Compound	Space group	Functional	Conduction-band effective mass [m₀]
BaPbCr2O5	Pca21	ML-r2SCAN+U	1.87
SCdSiO4	Ama2	ML-r2SCAN+rVV10	0.80